crystal  space group  theory  ionization potential [eV]
Se5H8ON2F4(100) surface  C2/c  ML-r2SCAN+rVV10  5.96